Wherever a method is named below, the value is a machine-learned estimate of what it would give, not a calculation or measurement. Some random noise has been added.

Applied to a scandium–platinum defect pair ($\mathrm{Sc_{i}}$–$\mathrm{Pt_{Zr}}$) in zircon-type ZrSiO$_4$, ML-DFT-HSE06 gives the pairing energy (energy released on pairing) for neutral defects as about 8.15 eV.
Entry for CuPd(110) deposited over 0.83 ML of manganese on WO3(010) (remark: not checked against measurements): ML-DFT-r2SCAN relaxed separation work = 1.9 J/m2.
At the ML-DFT-r2SCAN level, the bulk-to-interface transfer energy (dopant energy at the best interface site minus that in the semiconductor) for bismuth on a host lattice site at the interface that SiGe(110) forms with Hf4CuSi4 (relaxed from COD 7213544) (remark: an idealized interface) is -1.8 eV.
The ML-DFT-r2SCAN data give the minimum segregation energy (interface minus semiconductor interior, at the most favourable site) for the NbB2/Si(110) interface with the magnesium-on-Si substitution (remark: an idealized interface) as -3.3 eV.
We report the ML-DFT-r2SCAN best-site segregation energy (interface minus semiconductor interior) for the Hf_i defect at the boundary between SiGe(001) and a film of ReSi (relaxed from COD 4124670) (remark: an idealized interface) as -3.05 eV.
Result for a single nitrogen interstitial at an interface site in the HfN/Si(110) stack (remark: an idealized interface), ML-DFT-r2SCAN level, segregation energy: -1.7 eV.
With ML-DFT-r2SCAN, the dopant segregation energy (best interface site relative to the semiconductor interior, negative if the interface is preferred) for zinc on a host lattice site in the interfacial region of IrGe/Si(111) (remark: an idealized interface) is -1.2 eV.
If ML-DFT-HSE06 is used for a defect pair of interstitial fluorine and interstitial copper (F_i–Cu_i) in zinc-blende SiGe (F-43m, No. 216, modeled as an ordered alloy), the resulting Eb (neutral defects, positive = bound) is 0.93 eV.
For the complex binding energy (energy released on pairing) for neutral defects of Mg on Si's site next to S on Si's site in zinc-blende SiGe (F-43m, an ordered alloy), ML-DFT-HSE06 yields 1.2 eV.
For a bismuth–zinc defect pair (Bi(O)–Zn(Al)) in alpha-alumina (R-3c), the ML-DFT-HSE06 binding energy E_b (positive if bound) for neutral pair from neutral constituents is 2.36 eV.
The relaxed film-substrate work of separation for an interface holding nitrogen at an areal density of 9.2 nm^-2 between Bi(0001) and CoSi2(110) (remark: this method has passed no lab check, and failed one on pairs that react), according to ML-r2SCAN+rVV10, is about 0.8 J/m2.
Applied to a substitutional zirconium impurity at the indium site neighboring a substitutional antimony impurity at the arsenic site in CuAu-I ordered InGaAs$_{2}$ (long-range-ordered alloy), ML-DFT-HSE06 gives the complex binding energy (neutral defects, positive = bound) as 0.3 eV.
With exchange and correlation described by ML-DFT-r2SCAN, the interfacial segregation energy (energy at the preferred interface site, taking the semiconductor interior as zero) for one antimony atom in place of a host Ge atom where ZrGe2 (C49) meets Ge(001) (remark: an idealized interface) is -1.5 eV.
For Pt on Ge's site next to Sr on Ge's site in diamond-cubic Ge (Fd-3m), the ML-DFT-HSE06 E$_{b}$ (neutral pair from neutral constituents, energy cost of separating the pair) is about 1.2 eV.
Applied to B at an interstitial site adjacent to C at an interstitial site in zincblende zinc monoselenide (F-43m, no. 216), ML-DFT-HSE06 gives the binding energy E_b (neutral pair from neutral constituents, positive means attraction) as 4.54 eV.
The predicted pairing energy for neutral pair from neutral constituents (positive means attraction) for a pair made of Pt at an interstitial site and a Pt atom occupying a Ge lattice site in zincblende Si0.5Ge0.5 (an ordered alloy), using ML-DFT-HSE06, is 1.3 eV.
When an overlayer of CuPd(110) on YVO4(100) with fluorine at a coverage of 0.64 ML at the buried interface (remark: not checked against measurements) is treated with ML-DFT-r2SCAN, the relaxed separation energy per unit area is about 0.59 J/m2.
If ML-DFT-r2SCAN is used for one fluorine atom in an interstitial position sitting between the V3Ge film and the SiGe(001) surface (remark: an idealized interface), the resulting segregation energy per atom (most stable interface position minus a position inside the semiconductor) is -0.82 eV.
